# Predictions of a model fitted to DFT (not calculations)

We ran ML-r²SCAN on Sr2MgAg4In3 in P-4m2 and found that its bulk modulus is 52 GPa.
We ran ML-r2SCAN+rVV10 on P63/mmc Ti(0001) on I4/mcm Ta2Ni(110), fit 2 (remark: this method failed a lab check) and found that its work of separation is 5.1 J/m².
When Yb9Fe3H25Ir in P6322 is calculated with ML-r2SCAN, quasi-harmonic to first order, the mean linear thermal expansion at 300 K by r2SCAN is 15 10⁻⁶/K.
We ran ML-r2SCAN+rVV10 on single-layer bismuth selenide supported on iridium ditelluride and found that its unrelaxed work of separation is 0.3 J/m².
When Sn5Zn3 in P4/mmm is calculated with ML-r²SCAN, the plasma frequency is 8.6 eV.
We ran ML-r²SCAN on CoNiRhPt in I-4m2 and found that its bulk modulus is 229 GPa.
When CoGeF6 in P63/mcm (temp. 300 K) is calculated with ML-r2SCAN+U, the isotopically pure lattice thermal conductivity is 5 W/(m K).
When Sr6Cd5 in Immm is calculated with ML-LDA, the predicted band gap is 0.0 eV.
We ran ML-r²SCAN on Mg14CoGa in Amm2 and found that its shear modulus is 24 GPa.
When a Mg atom occupying a Ga lattice site in GaAl2As3 in Cc is calculated with ML-DD-RSH-CAM (remark: further charges may be stable), the transition level above valence band (0/-1) is 0.0 eV.
We ran ML-HSE on YNaTe2 in Pnma and found that its electronic permittivity is 6.3.
When Zr2Ni2Sn in P42/mnm is calculated with ML-r²SCAN (remark: without LO-TO splitting), the top optical phonon is 247 cm-1.
We ran ML-DD-RSH-CAM on F on O's site in Au2O(SeO3)2 in Pba2 (remark: further charges may be stable) and found that its transition level above valence band (+1/0) is 2.2 eV.
When silicon with an amorphous Al0.9Si0.1O1.55 overlayer is calculated with ML-r2SCAN with hybrid band edges (remark: a learned potential made the glass; this method failed a lab check), the electron barrier is 1.6 eV.
We ran ML-r²SCAN on Y2(SeO4)3 in Pbcn and found that its energy of formation is -1.7 eV/atom.
We ran ML-r2SCAN+rVV10 on GeTeSe glass (atomic ratio Ge:Te:Se = 27:27:46) (remark: a learned potential made the glass) and found that its density is 4.6 g/cm³.